Machine-learning estimates, not calculations

With estimated r2SCAN+rVV10, we obtain for a GaAs(111)B/Na$_2$Se(111) junction a work of separation of 0.71 J/m².

Calculations on R-3m Pt3Te4(0001) on Fm-3m TaN(100) with estimated r2SCAN+rVV10 yield a work of separation of 1.21 J/m².

With estimated r2SCAN+rVV10, we obtain for a hexagonal BN(0001)/cubic CuI(111)A junction a work of separation of 0.25 J/m².

Calculations on an YH$_2$(111)/Pd$_3$B(001) junction with estimated r2SCAN+rVV10 yield a work of separation of 2.3 J/m².

Calculations on Hf(0001)/Ta-terminated Ta$_2$N(10$\bar{1}$1) with estimated r2SCAN+rVV10 (remark: this method has passed no lab check, and failed one on pairs that react) yield a work of separation of 4.47 J/m².

With estimated r2SCAN+rVV10, we obtain for a RhSi(111)/Sb(0001) junction a work of separation of 1.72 J/m².

Calculations on Fm-3m Ni(100) on Fm-3m SrSe(100) with estimated r2SCAN+rVV10 (remark: this method failed a lab check: work of separation) yield a work of separation of 1.28 J/m².

With estimated r2SCAN+rVV10, we obtain for Fm-3m YP(100) on I41/amd Sn(100) a work of separation of 0.86 J/m².

With estimated r2SCAN+rVV10, we obtain for a fcc Co(111)/ZrSiS(001) junction a work of separation of 1.83 J/m².

With estimated r2SCAN+rVV10, we obtain for a LaCuO$_3$(01$\bar{1}$2)/CrO$_2$(101) junction a work of separation of 3.52 J/m².

Calculations on a Ni(100)/TaB$_2$(10$\bar{1}$1) junction with estimated r2SCAN+rVV10 yield a work of separation of 4.13 J/m².

Calculations on a Mo$_5$Si$_3$(110)/K$_2$SiF$_6$(110) junction with estimated r2SCAN+rVV10 (remark: this method failed a lab check: work of separation) yield a work of separation of 0.43 J/m².

Calculations on a Nb$_4$AlC$_3$(0001)/InP(110) junction with estimated r2SCAN+rVV10 (remark: this method failed a lab check: work of separation) yield a work of separation of 2.8 J/m².

Calculations on Fm-3m Th(110) on P4mm BaTiO3(110) with estimated r2SCAN+rVV10 (remark: this method failed a lab check: work of separation) yield a work of separation of 2.24 J/m².

Calculations on an AuSn(0001)/TbHg(111) junction with estimated r2SCAN+rVV10 yield a work of separation of 2.89 J/m².

With estimated r2SCAN+rVV10, we obtain for a SrTl(110)/WSi$_2$(001) junction a work of separation of 2.05 J/m².